Machine-learning estimates, not calculations

[surrogate r2SCAN+rVV10] CuAu(101) on Ti-ended Ti2SC(0001) (211 MAX structure) (remark: this method has passed no lab check, and failed one on pairs that react): ideal work of separation = 3.91 J m⁻²
[surrogate r2SCAN+rVV10] P21/c MoO2(10-1) on Pnnm RuAs2(010) (remark: this method failed a lab check: work of separation): ideal work of separation = 0.93 J m⁻²
[surrogate r2SCAN+rVV10] Cmcm DyCl3(001) on Cmc21 ZrGeTe4(010): ideal work of separation = 0.09 J m⁻²
[surrogate r2SCAN+rVV10] Pm-3m TiRe(110) on P42/mnm CrO2(110): ideal work of separation = 4.26 J m⁻²
[surrogate r2SCAN+rVV10] Pm-3m VRh3(110) on P63/mmc Er(0001): ideal work of separation = 4.52 J m⁻²
[surrogate r2SCAN+rVV10] F-43m InAs(110) on I4/mmm Bi2O2Se(103): ideal work of separation = 0.72 J m⁻²
[surrogate r2SCAN+rVV10] Pm-3m NdCd(110) on Fm-3m Cu(110): ideal work of separation = 2.61 J m⁻²
[surrogate r2SCAN+rVV10] R-3m RbLuSe2(10-11) on Pmc21 ScAlN2(010) [wurtzite (10-10)]: ideal work of separation = 0.7 J m⁻²
[surrogate r2SCAN+rVV10] P21/c Sr2B2O5(001) on P63mc ZnO(10-10): ideal work of separation = 1.51 J m⁻²
[surrogate r2SCAN+rVV10] Fd-3m YPt2(111) on Cmcm Pd3Te2(010): ideal work of separation = 2.99 J m⁻²
[surrogate r2SCAN+rVV10] P-3m1 CaZn2As2(10-11) on Ima2 Ca2Al2O5(110): ideal work of separation = 1.08 J m⁻²
[surrogate r2SCAN+rVV10] Pm-3m LaCd(110) on P4/mmm MnIr(110): ideal work of separation = 3.14 J m⁻²
[surrogate r2SCAN+rVV10] NiAl(110)/LiYF4(112) (scheelite structure) stack (remark: this method failed a lab check: a work of adhesion's change between two substrates): ideal work of separation = 0.48 J m⁻²
[surrogate r2SCAN+rVV10] Fm-3m SrO(100) on Pnma PrScO3(101): ideal work of separation = 1.15 J m⁻²
[surrogate r2SCAN+rVV10] Ag(111)/HfO2(−111) (baddeleyite structure) stack (remark: this method failed a lab check: a work of adhesion's change between two substrates): ideal work of separation = 0.76 J m⁻²
[surrogate r2SCAN+rVV10] Pm-3m Ti3AlC(100) on Fddd TiSi2(111): ideal work of separation = 3.04 J m⁻²